ML estimates for real and hypothetical materials.

When the (111) face of SC16 AlAs is calculated with ML-DFT (r2SCAN), the ionisation energy is 5.30 eV.
When the (021) surface of KAg2Pb3Mg3In3Se12 [P2/m] is calculated with ML-DFT (r2SCAN), the ionisation energy is 4.91 eV.
We ran ML-r²SCAN+rVV10 on the (131) face of orthorhombic Cs₂Na₂Sr₂Ti₃Nb₂O₁₄F₂ [Fmm2, No. 42] and found that its ionisation energy is 4.84 eV.
When the (131) face of orthorhombic Ti₂₄O₄₇(O₂) [Amm2, No. 38] is calculated with ML-DFT (r2SCAN), the ionisation energy is 6.93 eV.
We ran ML-r²SCAN+rVV10 on the (110) face of monoclinic RbPuGeTe₃ [P2₁/m, No. 11] and found that its ionisation energy is 4.01 eV.
When the (0001) surface of MgAl2ZrN4 [R-3m] is calculated with ML-DFT (r2SCAN), the ionisation energy is 4.39 eV.
When the (130) face of orthorhombic MgThSe₃ [Cmcm, No. 63] is calculated with ML-DFT (r2SCAN), the ionisation energy is 5.20 eV.
When the (001) face of monoclinic K₅GaGe₂ [P2₁/m, No. 11] is calculated with ML-DFT (r2SCAN), the ionisation energy is 1.85 eV.
We ran ML-DFT (r2SCAN) on the (021) face of orthorhombic Be₅GeC₂N₂ [Pmmn, No. 59] and found that its ionisation energy is 3.94 eV.
When the (310) face of monoclinic HfB₄O₈ [C2/c, No. 15] is calculated with ML-DFT (r2SCAN), the ionisation energy is 7.51 eV.
We ran ML-DFT (r2SCAN) on the (201) face of monoclinic Ca₂YPaSb₄ [P2/m, No. 10] and found that its ionisation energy is 4.21 eV.
When the (101̄1) face of rhombohedral CaGa₂Sb₂O₇ [R32, No. 155] is calculated with ML-DFT (r2SCAN), the ionisation energy is 5.61 eV.
We ran ML-r²SCAN+rVV10 on the (100) face of cubic CsPaO₃ [Pm3̄m, No. 221] and found that its ionisation energy is 4.13 eV.
We ran ML-r²SCAN+U on the (101̄0) face of hexagonal Sr₂ZrTiO₆ [P6₃/mmc, No. 194] and found that its ionisation energy is 5.45 eV.
When the (101̄) face of monoclinic Fe₂Te₃Se [P2₁, No. 4] is calculated with ML-r²SCAN+rVV10, the ionisation energy is 4.78 eV.
When the (110) face of orthorhombic CaHf₂O₅ [Cmcm, No. 63] is calculated with ML-DFT (r2SCAN), the ionisation energy is 6.14 eV.
We ran ML-DFT (r2SCAN) on the (0001) face of hexagonal ScInS₂ [P6₃/mmc, No. 194] and found that its ionisation energy is 4.78 eV.
We ran ML-DFT (r2SCAN) on the (001) face of tetragonal LiThSbO [P4/nmm, No. 129] and found that its ionisation energy is 3.70 eV.
We ran ML-r²SCAN+U on the (100) face of orthorhombic Na₃PuO₄ [Cmmm, No. 65] and found that its ionisation energy is 3.79 eV.
When the (310) face of orthorhombic La₂Ti₂O₇ [Cmc2₁, No. 36] is calculated with ML-r²SCAN+U, the ionisation energy is 6.11 eV.
When the (012) face of orthorhombic SrAg₂GeSe₄ [I222, No. 23] is calculated with ML-DFT (r2SCAN), the ionisation energy is 4.94 eV.
We ran ML-DFT (r2SCAN) on the (110) face of orthorhombic Ag₂LiPS₄ [Pmn2₁, No. 31] and found that its ionisation energy is 5.53 eV.
We ran ML-r²SCAN+D4 on the (100) face of cubic Sc₂O₂Po [P4₃32, No. 212] and found that its ionisation energy is 4.06 eV.
We ran ML-r²SCAN+rVV10 on the (011) face of orthorhombic RaNiS₂ [Cmcm, No. 63] and found that its ionisation energy is 3.82 eV.
We ran ML-r²SCAN+rVV10 on the (010) face of monoclinic Ag₂BeSiS₄ [Pc, No. 7] and found that its ionisation energy is 6.23 eV.
When the (312̄) face of monoclinic Be₂C₅N₈ [C2/m, No. 12] is calculated with ML-DFT (r2SCAN), the ionisation energy is 6.44 eV.
We ran ML-DFT (r2SCAN) on the (001) surface of MgVP4O12 [C2/c] and found that its ionisation energy is 4.66 eV.
We ran ML-r²SCAN+rVV10 on the (010) surface of ZnSnO2 [Pca21] and found that its ionisation energy is 5.66 eV.
We ran ML-DFT (r2SCAN) on the (100) surface of Y3Ag3Bi4 [I-43d] and found that its ionisation energy is 4.16 eV.
We ran ML-DFT (r2SCAN) on the (130) face of orthorhombic Ba₂AlVO₆ [Cmc2₁, No. 36] and found that its ionisation energy is 5.11 eV.
When the (431) face of triclinic Sr₄InTaO₈ [P1, No. 1] is calculated with ML-DFT (r2SCAN), the ionisation energy is 4.45 eV.
We ran ML-DFT (r2SCAN) on the (112) face of triclinic K₈Ag₈Bi₇InCl₄₀ [P1̄, No. 2] and found that its ionisation energy is 6.36 eV.